Predictions of a model fitted to DFT for possibly hypothetical materials (not calculations)

Compound, Symmetry, Method, Fraction of daylight transmitted by a 10-nm-thick film [%]
Mg7Ta3, C2/m, ML-r2SCAN, 20.4
Ca2PtCu3Sb4, P-4m2, ML-r2SCAN, 34.9
AlFe9Mo3Si4, Cm, ML-r2SCAN, 17.2
Sm2MnNiO2, Imm2, ML-r2SCAN, 40.3
GaHfRh2, P6_3/mmc, ML-r2SCAN, 28.4
TlFe5, Cmmm, ML-r2SCAN, 26.5
Mg2Ag2Ga3, C2/m, ML-r2SCAN, 15.4
B2Cu2Hg2NOs, P4mm, ML-r2SCAN, 26.5
CaGe3Ni4, P4/mmm, ML-r2SCAN, 36.6
Ag4Nb, I4/m, ML-r2SCAN, 22.4
Al16Fe6Ge9In6Pt3, P4mm, ML-r2SCAN, 16.1
MgZr7In4Fe4, P-62m, ML-r2SCAN, 22.1
ScPtSi, Pnma, ML-r2SCAN, 31.9
Lu3SeTl, Pm-3m, ML-r2SCAN, 25.2
CoGa8Ni10Pt3, P4/mmm, ML-r2SCAN, 30.1
CaIrPtZn, Pm, ML-r2SCAN, 24.2
Mo5PbV6, Immm, ML-r2SCAN, 14.4
Cu3Ga6Nd6Pd2Ti, Cmcm, ML-r2SCAN, 26.2
C2InSnZr4, P-6m2, ML-r2SCAN, 27.2
In2Se, P31m, ML-r²SCAN+rVV10, 15.6
Ga2InNi9, P4/mmm, ML-r2SCAN, 22.5
C8Rh18Ta12WZn11, P-42m, ML-r2SCAN, 18.7
Ge6La4Nb2NiPt7, P-4m2, ML-r2SCAN, 25.3
C2FeHfTa, Pnma, ML-r2SCAN, 26.4